Approximate values from a learned model (not calculations).

## amorphous Sn13Te87
ML-r²SCAN+rVV10 results
remark: a learned potential made the glass
density: 5.92 g/cm³

## BeCdS2 [R3m, No. 160], point defect Be_{Cd}, at the defect's most favorable μ limit
ML-r²SCAN+rVV10 with HSE06 band edges results
remark: further charges may be stable
formation energy with Fermi level in mid gap: 0.06 eV

## CuTeBr [P2_1/c, No. 14]
ML-r²SCAN+rVV10 results
hole mass: 1.37 m_e

## MgBe2WN4 [I-4m2, No. 119]
ML-r²SCAN+rVV10 results
hole mass: 1.04 m_e